crystal; space group; theory; birefringence at 589 nm
triclinic MnCr₃P₂₀S₇O₄; P-1; ML-r²SCAN+rVV10 shifted to the HSE06 gap; 0.3